sodium lithium titanium oxide NaLiTiO3 [#11] / ML-r2SCAN shifted to the HSE06 gap / direct absorption edge (α = 10 μm⁻¹) 5.26 eV